crystal	symmetry	system	functional	remark	result
Ti9V2Mo4C9N6	R-3m	-	ML-r²SCAN	-	bulk modulus B_0 306 GPa
film of Cu(111) on YOF(0001) (rhombohedral oxyfluoride type)	-	-	ML-r²SCAN+rVV10	this method failed a lab check	work of separation W_sep 0.5 J/m²
C38H30N2O2	P-1	-	ML-r²SCAN+rVV10	-	hole mass 9 m_0
RbKCsSiF7	P4mm	-	ML-r²SCAN	without LO-TO splitting	highest Γ-point phonon frequency 714 cm-1
Ir-Cu compound Ir3Cu2	R-3m	one iridium and one copper atom with their lattice sites swapped, charge: 0	ML-r²SCAN	-	close anti-site pair energy 0.2 eV
Se-Ge-Te glass (15 at.% Ge and 14 at.% Te, balance Se)	-	-	an ML model of a learned potential	-	mass density ρ_m 4.3 g/cm³
strontium hafnium oxide glass (Hf/(Sr+Hf) = 0.27)	-	-	ML-r²SCAN	a learned potential made the glass	static dielectric constant 14
largely disordered LaCa on amorphous HfO2	-	-	ML-r²SCAN	a learned potential made the glass	work of adhesion W_ad for rigid separation 3.4 J/m²
Al10In2BeZn5O24	C2	-	ML-r²SCAN	-	predicted E_g 4.0 eV
Hf-Pd-Sn compound Hf6PdSn2	P-62m	(30-32)-oriented surface	ML-r²SCAN	-	surface formation energy 1.8 J/m²
Si-Sb-S glass (25 at.% Sb and 22 at.% S, balance Si)	-	-	an ML model of a learned potential	-	mass density ρ_m 3.7 g/cm³
V-Pd-Al compound V5PdAl6	Cmmm	-	ML-r²SCAN	-	predicted E_g 0.0 eV
(0001) MnSiO3 surface	R-3	-	ML-r²SCAN+U	-	surface formation energy 0.9 J/m²
Hf4GaSb	P-6m2	-	ML-r²SCAN	-	bulk modulus B_0 126 GPa
rubidium lithium chromium iodide Rb2LiCrI6	C2/m	-	ML-r²SCAN+U+rVV10 and HSE06	-	optical permittivity ε_opt 4.1
ZnSrOSe	P3m1	-	ML-r²SCAN	-	electron effective mass m* 0.21 m_0